Machine-learning estimates, not calculations

α-aluminum oxide [R-3c], Be_{i}–Cd_{Al}; ML-DFT-HSE06 (remark: shallow levels aren't counted); transition level (-/+) above E_v: 6.3 eV
wurtzite AlN [P63mc], O on N's site next to Y on Al's site; estimated DFT-HSE06 (remark: shallow levels aren't counted); acceptor ionization energy (-/0): 4.95 eV
monoclinic hafnia, Mn_{i}–K_{i}; surrogate DFT-HSE06 (remark: shallow levels aren't counted); acceptor ionization energy (-/0): 5.5 eV